Learned estimates of DFT results for real and hypothetical materials (not calculations):

* bilayer Y2Te3: ML-r2SCAN+rVV10 (remark: this method failed a lab check) interlayer separation energy 0.259 J/m2
* 2L-GaGeCl: ML-r2SCAN+rVV10 (remark: this method failed a lab check) interlayer separation energy 0.220 J/m2
* bilayer Bi2PbSe2: ML-r2SCAN+rVV10 (remark: this method failed a lab check) interlayer separation energy 0.342 J/m2
* 2L-WSe2: ML-r2SCAN+rVV10 (remark: this method failed a lab check) interlayer separation energy 0.350 J/m2